film of β′-NbRu (101) on tetragonal MgF2 (101), coincidence cell 2 | ML-r2SCAN+rVV10 with HSE06 band edges (remark: this method failed a lab check) | Φ_Bn: 2.96 eV